A fitted model's guesses for real and hypothetical materials.

[ML-r2SCAN meta-GGA] Nb8CoCu7Ge6 (Im-3), (100) surface: γ_surf = 2.12 J m⁻²
[ML-r2SCAN meta-GGA] Ba2Pd2Zn (Immm), (011) face: γ_surf = 0.51 J m⁻²
[ML-r2SCAN meta-GGA] Cs3RbTlAl3S8 (Cc), (010) face: γ_surf = 0.22 J m⁻²
[ML-r2SCAN meta-GGA] AsGaPtO6 (P312), (0001) face: γ_surf = 1.26 J m⁻²